- amorphous La56Si34Ta10 oxynitride with 40% N: ML-r2SCAN meta-GGA (remark: a learned potential made the glass) estimated gap with tail states 2.91 eV
- amorphous As79Al21 oxynitride with 37% N: ML-HSE06 hybrid DFT (remark: a learned potential made the glass) estimated gap with tail states 3.39 eV
- As33S24Sb15Te28 glass: ML-r2SCAN+D3 (remark: a learned potential made the glass) estimated gap without tail states 1.29 eV
- amorphous As71Sc29 oxide: ML-r2SCAN meta-GGA (remark: a learned potential made the glass) estimated gap with tail states 3.54 eV
- Si0.52Ta0.34Al0.14O2.1 glass: ML-HSE06 hybrid DFT (remark: a learned potential made the glass) estimated gap with tail states 4.96 eV
- amorphous Si52Sc48 oxynitride with 31% N: ML-HSE06 hybrid DFT (remark: a learned potential made the glass) estimated gap with tail states 4.22 eV
- amorphous Ti54Si46 oxynitride with 24% N: ML-r2SCAN meta-GGA (remark: a learned potential made the glass) estimated gap with tail states 2.04 eV
- As8Ga20Ge12Se31Te29 glass: ML-HSE06 hybrid DFT (remark: a learned potential made the glass) estimated gap without tail states 1.74 eV